Crystal  Symmetry  Method  Energy separation to the next conduction band of the same spin [eV]
Ac2IrO6  P21/c, #14  ML-DFT-r2SCAN  0.03
CdBe2MnF8  C2/m  ML-r2SCAN+U  1.94
Mg30GaVO32  P4/mmm, #123  ML-r2SCAN+U  1.04
CoNiSnGeF12  R-3, #148  ML-r2SCAN+U  0.54
TlSbCuCl6  C2, #5  ML-r2SCAN+rVV10  2.47
Rb2Tl3PuO6  C2/m, #12  ML-r2SCAN+U  0.06
K4CrI6  P4/mnc, #128  ML-r2SCAN+U+rVV10  0.04
SrCr(PO4)2  P-1, #2  ML-r2SCAN+U  2.06
ScVCrNiO6  P21, #4  ML-r2SCAN+U  0.01
Sr3Nb2Ni3O11  I-4  ML-r2SCAN+U  0.08
Li2EuSnSe2S2  C2, #5  ML-DFT-r2SCAN  0.62
Gd2VO4(TaO4)  I-4m2, #119  ML-DFT-r2SCAN  0.25